Read every value below as a machine-learned estimate of what the stated method would give, not as a calculation or measurement. Some random noise has been added.

The entry for a substitutional indium atom at the buried interface of Y<sub>2</sub>O<sub>3</sub>-covered Si(100) (remark: an idealized interface; a learned potential made the glass) records the surrogate DFT-r2SCAN segregation energy (negative when the best interface site is more stable than a site inside the semiconductor) as -0.05 eV.
The interfacial dopant segregation energy that surrogate DFT-r2SCAN assigns to an interface between CaGe and Ge(110) containing substitutional selenium (remark: an idealized interface) is -2.0 eV.
For the RuO<sub>2</sub>/Si(110) heterointerface hosting an extra platinum atom between lattice sites (remark: an idealized interface), the segregation energy (minimum dopant energy over interface sites minus its energy within the semiconductor) at the surrogate DFT-r2SCAN level of theory is -0.5 eV.
Turning to the Ta_i defect at the interface of Si(110) with an overlayer of Cr<sub>3</sub>Ga (remark: an idealized interface), the surrogate DFT-r2SCAN minimum segregation energy (interface minus semiconductor interior, at the most favourable site) amounts to about -3.43 eV.
Here the segregation energy (energy change on moving the dopant from inside the semiconductor to its most stable interface site) for the SiO<sub>2</sub>/SiGe<sub>3</sub>(001) heterointerface hosting an interstitial chlorine atom (remark: an idealized interface; a learned potential made the glass) is given by surrogate DFT-r2SCAN as about -2.8 eV.
In this work, the interfacial segregation energy for germanium substituting for Si at the interface of Si(111) with an overlayer of MgGa<sub>2</sub> (remark: an idealized interface) at the surrogate DFT-r2SCAN level is about -0.3 eV.
Surrogate DFT-r2SCAN interface segregation energy (referenced to the dopant inside the semiconductor, negative if the best interface site attracts it) for substitutional silicon at the interface of La<sub>5</sub>Si<sub>3</sub> on Ge(111) (remark: an idealized interface): 0.0 eV.
Density functional theory with surrogate DFT-r2SCAN puts the bulk-to-interface transfer energy (dopant energy at the best interface site minus that in the semiconductor) for a single scandium interstitial where ZrSi (FeB type) meets Si(110) (remark: an idealized interface) at -1.2 eV.
Our surrogate DFT-r2SCAN estimate of the interfacial segregation energy (energy at the preferred interface site, taking the semiconductor interior as zero) for a substitutional germanium atom at the junction of Au<sub>2</sub>Ga and Si(100) (remark: an idealized interface) is 0.2 eV.
Surrogate DFT-r2SCAN puts the interface segregation energy (lowest-energy interface site minus semiconductor bulk site) for an extra fluorine atom between lattice sites at the interface of Si(100) with an overlayer of Cu (remark: an idealized interface) at about -1.0 eV.
The entry for the Zn/Ge(100) interface with a single fluorine interstitial (remark: an idealized interface) records the surrogate DFT-r2SCAN interface segregation energy (referenced to the dopant inside the semiconductor, negative if the best interface site attracts it) as -1.41 eV.
The value we adopt for the surrogate DFT-r2SCAN interface segregation energy (referenced to the dopant inside the semiconductor, negative if the best interface site attracts it) of one magnesium atom in place of a host Si atom at the interface between ScTaO<sub>4</sub> and SiGe(100) (remark: an idealized interface; a learned potential made the glass) is about -1.5 eV.
Question: For the arsenic-on-Si substitution sitting between the TiGe<sub>2</sub> film and the Si(111) surface (remark: an idealized interface), what is the segregation energy (best interface site versus semiconductor bulk, negative values favour pile-up) in surrogate DFT-r2SCAN? Answer: -1.08 eV.
For the YGa<sub>6</sub>/SiGe(110) interface with substitutional bismuth (remark: an idealized interface), the segregation energy (final minus initial energy as the dopant leaves the semiconductor interior for the best interface site) at the surrogate DFT-r2SCAN level of theory is -1.01 eV.
Checked the surrogate DFT-r2SCAN best-site segregation energy for one platinum atom in an interstitial position at the interface of Si(111) with an overlayer of CoSi<sub>2</sub> (fluorite type) (remark: an idealized interface) and got -1.7 eV.
For reference, the surrogate DFT-r2SCAN bulk-to-interface transfer energy (dopant energy at the best interface site minus that in the semiconductor) for an interface between VPd<sub>3</sub> and SiGe(100) containing sulfur occupying one Si site (remark: an idealized interface) is -2.0 eV.
Going by surrogate DFT-r2SCAN, the bulk-to-interface segregation energy for the N_i defect placed at the Hf<sub>5</sub>Si<sub>3</sub> (Mn5Si3 type)-on-Ge(110) interface (remark: an idealized interface) should be -2.9 eV.
